# Estimates from a network trained on simulations (not first-principles results)

ML-r2SCAN meta-GGA run on calcium iron gallium oxide Ca2FeGaO5 [Ima2], (110) surface finished: ionization energy = 4.24 eV